# Estimates from a network trained on simulations for real and hypothetical materials (not first-principles results)

When a (010) slab of CaZnSbAs (P2_12_12_1, No. 19) is calculated with ML-DFT (r2SCAN), the surface energy σ is 0.61 J m⁻².
When a (101) slab of Ag8Hg3MnGe4O16 (Imm2, No. 44) is calculated with ML-DFT (r2SCAN), the surface energy σ is 0.54 J m⁻².
We ran ML-DFT (r2SCAN) on the (001) surface of Dy2NbInTeSe2 (C2) and found that its surface energy σ is 0.53 J m⁻².
When a (10-11) slab of Li3InF6 (P-31c, No. 163) is calculated with ML-r2SCAN+rVV10, the surface energy σ is 0.61 J m⁻².
We ran ML-DFT (r2SCAN) on a (114) slab of VIr12CuZn2 (I4/mmm, No. 139) and found that its surface energy σ is 2.21 J m⁻².
When the (021) surface of W24N47Cl (C2) is calculated with ML-DFT (r2SCAN), the surface energy σ is 1.44 J m⁻².
We ran ML-r2SCAN+rVV10 on a (111) slab of Mg2Zn2TeSe3 (Pc, No. 7) and found that its surface energy σ is 0.54 J m⁻².
When a (311) slab of Fe2BeB2 (P4/mbm, No. 127) is calculated with ML-DFT (r2SCAN), the surface energy σ is 2.63 J m⁻².